Rough figures, taken from calculations and perturbed at random

Si, B substitutional paired with an interstitial C atom (B_Si–C_i)
functional: approximate HSE06 hybrid DFT
E_bind (energy cost of separating the pair) for (B_Si–C_i)⁻ formed from B_Si⁻ + C_i⁰: 0.83 eV

HfSiO4 [I41/amd, tetragonal], Ti on the Hf site paired with an interstitial H atom (Ti_Hf–H_i)
functional: approximate HSE06 hybrid DFT
E_bind (energy cost of separating the pair) for (Ti_Hf–H_i)⁰ formed from Ti_Hf⁻ + H_i⁺: 0.4 eV

4H-SiC [P63mc, hexagonal], Cl on the C site paired with interstitial C (Cl_C–C_i)
functional: approximate HSE06 hybrid DFT
remark: Cl_C–C_i(+1) has rearranged away from the named sites
E_bind (energy cost of separating the pair) for E_F at midgap: 2.91 eV

GaN, C on the N site paired with Li on the Ga site (CN–LiGa)
functional: approximate HSE06 hybrid DFT
remark: C_N–Li_Ga can rearrange into a lower defect
E_bind (energy cost of separating the pair) for E_F at the CBM: -1.95 eV

α-Al2O3 [R-3c], Hf on Al's site next to Zr on Al's site
functional: approximate HSE06 hybrid DFT
E_bind (energy cost of separating the pair) for neutral pair from neutral constituents: 1.45 eV

alpha-quartz SiO2 [P3221], vacancy of O next to interstitial H
functional: approximate HSE06 hybrid DFT
E_bind (energy cost of separating the pair) for neutral pair from neutral constituents: 1.12 eV

2H-WSe2 [P63/mmc, hexagonal], Cl on the Se site paired with Re on the W site (ClSe–ReW)
functional: approximate HSE06 hybrid DFT
remark: the donor level of Re_W is probably too deep
E_bind (energy cost of separating the pair) for neutral pair from neutral constituents: 0.64 eV

monoclinic ZrO2, Cl on the O site paired with Ge on the Zr site (ClO–GeZr)
functional: approximate HSE06 hybrid DFT
E_bind (energy cost of separating the pair) for neutral pair from neutral constituents: 2.26 eV

monoclinic Ga2O3, Si on the Ga site paired with Zr on the Ga site (SiGa–ZrGa)
functional: approximate HSE06 hybrid DFT
E_bind (energy cost of separating the pair) for E_F at midgap: -0.32 eV

baddeleyite-type HfO2, Lu on the Hf site paired with Ta on the Hf site (LuHf–TaHf)
functional: approximate HSE06 hybrid DFT
E_bind (energy cost of separating the pair) for (Lu_Hf–Ta_Hf)⁻ formed from Lu_Hf⁻ + Ta_Hf⁰: -0.19 eV

zinc blende ZnS, Cl on the S site paired with a Zn-site vacancy (ClS–VZn)
functional: approximate HSE06 hybrid DFT
E_bind (energy cost of separating the pair) for E_F at the CBM: 1.72 eV

diamond-cubic Ge [Fd-3m], S on Ge's site next to Si on Ge's site
functional: approximate HSE06 hybrid DFT
E_bind (energy cost of separating the pair) for E_F at the VBM: -0.58 eV

GaAs, B on the Ga site paired with an interstitial Li atom (B_Ga–Li_i)
functional: approximate HSE06 hybrid DFT
E_bind (energy cost of separating the pair) for E_F at midgap: -0.45 eV

CaF2 [Fm-3m, cubic], La on the Ca site paired with La on the Ca site (LaCa–LaCa)
functional: approximate HSE06 hybrid DFT
remark: the host may rearrange around La_Ca–La_Ca(-2); the host may rearrange around La_Ca(-1)
E_bind (energy cost of separating the pair) for (La_Ca–La_Ca)²⁻ formed from La_Ca⁻ + La_Ca⁻: 0.7 eV

tungstenite (WS2) [P63/mmc, hexagonal], O on the S site paired with Ta on the W site (OS–TaW)
functional: approximate HSE06 hybrid DFT
E_bind (energy cost of separating the pair) for (O_S–Ta_W)⁻ formed from O_S⁰ + Ta_W⁻: -0.07 eV

MgO, Sc on the Mg site paired with Sc on the Mg site (ScMg–ScMg)
functional: approximate HSE06 hybrid DFT
E_bind (energy cost of separating the pair) for (Sc_Mg–Sc_Mg)⁺ formed from Sc_Mg⁰ + Sc_Mg⁺: 0.83 eV

CuAu-I ordered In0.5Ga0.5As, Sn on the In site paired with Zn on the Ga site (SnIn–ZnGa), alloy in an ordered configuration
functional: approximate HSE06 hybrid DFT
E_bind (energy cost of separating the pair) for neutral pair from neutral constituents: 1 eV

ZnO, In on the Zn site paired with an interstitial H atom (In_Zn–H_i)
functional: approximate HSE06 hybrid DFT
E_bind (energy cost of separating the pair) for (In_Zn–H_i)⁰ formed from In_Zn⁺ + H_i⁺ + 2 e⁻: -0.43 eV

β-Si3N4, Hf on the Si site paired with a Si-site vacancy (HfSi–VSi)
functional: approximate HSE06 hybrid DFT
remark: the host may rearrange around Hf_Si–v_Si(-1); Hf_Si–v_Si can rearrange into a lower defect; v_Si can rearrange into a lower defect
E_bind (energy cost of separating the pair) for (Hf_Si–V_Si)⁻ formed from Hf_Si⁰ + V_Si⁻: 1.54 eV

c-BN, C on the B site paired with Si on the B site (CB–SiB)
functional: approximate HSE06 hybrid DFT
E_bind (energy cost of separating the pair) for (C_B–Si_B)⁰ formed from C_B⁻ + Si_B⁺: 1.7 eV

cubic In2O3, Si on the In site paired with an In-site vacancy (SiIn–VIn)
functional: approximate HSE06 hybrid DFT
E_bind (energy cost of separating the pair) for (Si_In–V_In)²⁻ formed from Si_In⁺ + V_In³⁻: 1.54 eV

zircon-type ZrSiO4, O-site vacancy paired with a Si-site vacancy (VO–VSi)
functional: approximate HSE06 hybrid DFT
remark: v_O–v_Si(+2) can rearrange into a lower defect; the host may rearrange around v_O–v_Si(+2); v_O–v_Si can rearrange into a lower defect; v_Si(0) can rearrange into a lower defect; the host may rearrange around v_Si(0); v_Si can rearrange into a lower defect
E_bind (energy cost of separating the pair) for E_F at the VBM: 3.08 eV

rhombohedral LaAlO3 [R-3c], Mg on Al's site next to Sr on La's site
functional: approximate HSE06 hybrid DFT
remark: the host may rearrange around Mg_Al–Sr_La(+2)
E_bind (energy cost of separating the pair) for (Mg_Al–Sr_La)²⁺ formed from Mg_Al²⁺ + Sr_La⁰: 0.44 eV

Cu2O [Pn-3m, cubic], Zn on the Cu site paired with an O-site vacancy (ZnCu–VO)
functional: approximate HSE06 hybrid DFT
E_bind (energy cost of separating the pair) for (Zn_Cu–V_O)⁺ formed from Zn_Cu⁺ + V_O⁰: 0.21 eV

α-SnO [P4/nmm, tetragonal], Ga on the Sn site paired with Ga on the Sn site (GaSn–GaSn)
functional: approximate HSE06 hybrid DFT
E_bind (energy cost of separating the pair) for (Ga_Sn–Ga_Sn)²⁺ formed from Ga_Sn⁺ + Ga_Sn⁺: 0.26 eV

wurtzite AlN [P63mc], Ga on Al's site next to Li on Al's site
functional: approximate HSE06 hybrid DFT
E_bind (energy cost of separating the pair) for E_F at the VBM: -0.41 eV

diamond (C), N substitutional paired with an interstitial H atom (N_C–H_i)
functional: approximate HSE06 hybrid DFT
E_bind (energy cost of separating the pair) for neutral pair from neutral constituents: 3.96 eV

zinc blende Si0.5Ge0.5, B on the Ge site paired with P on the Ge site (BGe–PGe), alloy in an ordered configuration
functional: approximate HSE06 hybrid DFT
E_bind (energy cost of separating the pair) for neutral pair from neutral constituents: 1.07 eV